- single-layer PtS2 contacted by TaSe2: ML-r²SCAN+rVV10 unrelaxed W_sep 0.30 J m-2
- single-layer PtTe2 contacted by PtTe: ML-r²SCAN+rVV10 unrelaxed W_sep 0.45 J m-2